Properties predicted by machine learning for materials that may not exist (not first-principles results).

We ran ML-r2SCAN meta-GGA on FeAlB glass (atomic ratio Fe:Al:B = 60:16:24) (remark: a learned potential made the glass) and found that its ρ is 6.34 g/cc.
We ran ML-r2SCAN meta-GGA on Rb3SbF6 (P21/c) and found that its bulk modulus B_0 is 25.3 GPa.
We ran ML-r2SCAN meta-GGA on CuMg9Ni2 (P4/mmm) and found that its ΔH_f is -0.01 eV atom⁻¹.
We ran ML-r2SCAN+rVV10 on CuAl2 (211) [I4/mcm] grown on SiB3 (100) [Imma] (remark: this method failed a lab check) and found that its ideal work of separation is 2.99 J m⁻².
When Ga2O8PdSm2 (Pm) is calculated with ML-DFT-LDA (remark: 4f levels left out), the estimated E_g is 0.99 eV.
We ran ML-r2SCAN meta-GGA on ScZr3C4 (Pm-3m) and found that its modulus of rigidity (G) is 145 GPa.
We ran ML-r2SCAN+U on a (001)-oriented surface of AsBiCuO5 (P-1) (from the bulk band edges) and found that its E_vac − E_VBM is 6.29 eV.
When GeAsSe glass (atomic ratio Ge:As:Se = 19:13:68) is calculated with ML-r2SCAN meta-GGA (remark: a learned potential made the glass), the static dielectric constant ε_0 is 8.5.